# Neural-network predictions for materials that may not exist (not calculations)

ML-r²SCAN gives Sb3Ti on amorphous ZrO2 (remark: a learned potential made the glass) a work of adhesion W<sub>ad</sub> for rigid separation of 0.87 J/m².